CsInPdSe3 (Cm, #8); ML-r2SCAN and r2SCAN+rVV10; electronic contribution to the polarizability 28.9 Å³ per formula unit
AgF3Ni (R-3c, #167); ML-r2SCAN+U; VB1–VB2 splitting in the spin channel of the VBM 0.000 eV
Al4Co6MgO16 (Cm, #8); ML-r2SCAN+U; spacing of the two lowest conduction bands in the spin channel of the CBM 0.04 eV
Ca6HfO8 (Fm-3m), at 300 K; ML-r2SCAN; four-phonon scattering as a percentage of all scattering of heat-carrying phonons 3.77
K10VTe2PO8 (Aea2); ML-HSE06; optical refractive index 1.70
Au3LaPt2 (P6/mmm, #191); ML-r2SCAN; Young's modulus 128 GPa
In5MnSc (P4/mmm, #123); ML-r2SCAN; reflectance at a wavelength of 650 nm 63.2 %
C3H3KMnO6 (P213); ML-r2SCAN+U+rVV10 and HSE06; maximum shear piezoelectric charge constant 12.0 pC/N
Hg2Ni3O8 (C2/m, #12); ML-r2SCAN+U; estimated hydrostatic deformation potential of the lowest direct gap (dE/d ln V) -2.17 eV
B12BaY (P4/mmm, #123); ML-r2SCAN; C13 27 GPa
NiO4Po3 (Fmmm, #69); ML-r2SCAN+U; energy change from FM to the most stable non-FM ordering -7 meV per magnetic atom
layered perovskite strontium pyroniobate (Cmc21, #36); ML-r2SCAN shifted to the HSE06 gap; direct-transition absorption onset at α = 1 × 10⁴ cm⁻¹ 4.59 eV